# Properties predicted by machine learning for real and hypothetical materials

Ni(111) deposited on Mo₂C(101) (ζ-Fe2N type) by ML-r²SCAN+rVV10 (remark: this method failed a lab check) => W_sep 4.09 J/m2